Machine-learning estimates, not calculations

Q: What does surrogate HSE06 give for interstitial Mn diffusion in GaN (P63mc) (wurtzite, charge +3)?
A: The diffusion barrier is 1.34 eV.